compound, theory, remark, n(633 nm)
Sc21.1Ta13.5O65.4 glass, ML-r2SCAN with HSE06's shift, a learned potential made the glass; this method failed a lab check, 2.125
"non-crystalline iron-silicon-boron-hydrogen (20 at.% Fe, 36 at.% Si, 27 at.% B and 17 at.% H, 2.500 g/cc)", ML-r2SCAN with HSE06's shift, a learned potential made the glass; this method failed a lab check, 3.26
Ca27.7Si14.9O57.4 glass, ML-r2SCAN with HSE06's shift, a learned potential made the glass; this method failed a lab check, 1.702
Hf25Sr5.6Ti4.6O64.8 glass, ML-r2SCAN with HSE06's shift, a learned potential made the glass; this method failed a lab check, 2.049
Si25.8Y6.9Ta3.6O49N14.6 glass, ML-r2SCAN with HSE06's shift, a learned potential made the glass; this method failed a lab check, 1.793
Si27.9La4.5B2.1O65.6 glass, ML-r2SCAN with HSE06's shift, a learned potential made the glass; this method failed a lab check, 1.548
Ba34Zn16O50 glass, ML-r2SCAN with HSE06's shift, a learned potential made the glass; this method failed a lab check, 2.004
amorphous Ni72Ti18Zr10 oxide, ML-r2SCAN with HSE06's shift, a learned potential made the glass; this method failed a lab check, 2.112
"LaBNH glass (atomic ratio La:B:N:H = 28:37:23:12, ρ = 2.310 g/cm³)", ML-r2SCAN with HSE06's shift, a learned potential made the glass; this method failed a lab check, 2.538
amorphous Hf81B19 oxynitride with 60% N, ML-r2SCAN with HSE06's shift, a learned potential made the glass; this method failed a lab check, 2.461
amorphous 73.4SiO2-14.6Al2O3-12B2O3 (mol%), ML-r2SCAN with HSE06's shift, a learned potential made the glass; this method failed a lab check, 1.488
Hf21.9Pb17.2O60.9 glass, ML-r2SCAN with HSE06's shift, a learned potential made the glass; this method failed a lab check, 2.231
Hf23.7Lu12.8O57.1N6.3 glass, ML-r2SCAN with HSE06's shift, a learned potential made the glass; this method failed a lab check, 2.122
Pb17.6Zr17.6Sc4.8O60 glass, ML-r2SCAN with HSE06's shift, a learned potential made the glass; this method failed a lab check, 2.271
Ti31.3Ba3.1O65.6 glass, ML-r2SCAN with HSE06's shift, a learned potential made the glass; this method failed a lab check, 2.346
amorphous In46Ge22Sn21Zn11 oxide, ML-r2SCAN with HSE06's shift, a learned potential made the glass; this method failed a lab check, 2.027
Si31.5Al3.1O60.8N4.6 glass, ML-r2SCAN with HSE06's shift, a learned potential made the glass; this method failed a lab check, 1.514
Zr15.6Ta10.1Sr9O65.3 glass, ML-r2SCAN with HSE06's shift, a learned potential made the glass; this method failed a lab check, 2.032
"glassy CoP (atomic ratio Co:P = 74:26, ρ = 2.223 g/cm³)", ML-r2SCAN with HSE06's shift, a learned potential made the glass; this method failed a lab check, 2.327
amorphous Sn66Mg27Si7 oxide, ML-r2SCAN with HSE06's shift, a learned potential made the glass; this method failed a lab check, 1.950
Ta21.4B10.1O68.6 glass, ML-r2SCAN with HSE06's shift, a learned potential made the glass; this method failed a lab check, 1.958
amorphous Si78Mo15Ca7 oxide, ML-r2SCAN with HSE06's shift, a learned potential made the glass; this method failed a lab check, 1.584
amorphous Al74Si26 oxynitride with 30% N, ML-r2SCAN with HSE06's shift, a learned potential made the glass; this method failed a lab check, 1.775
Ga26.1Sn6.3Mg4.4B2.8O60.4 glass, ML-r2SCAN with HSE06's shift, a learned potential made the glass; this method failed a lab check, 1.879